Estimates for ideal, clean interfaces

When CuPN2(110)/BiCuS2(001) is calculated with ML-predicted r2SCAN+rVV10, the work of separation per unit area is 0.83 J m-2. When Li(111)/NdS(100) is calculated with ML-predicted r2SCAN+rVV10, the work of separation per unit area is 0.96 J m-2. When I4/mmm Mn2Au(103) on R-3m RbLuSe2(0001) is calculated with ML-predicted r2SCAN+rVV10 (remark: this method failed a lab check: work of separation), the work of separation per unit area is 0.28 J m-2. When ErSb(100)/fcc Co(100) is calculated with ML-predicted r2SCAN+rVV10, the work of separation per unit area is 2.32 J m-2.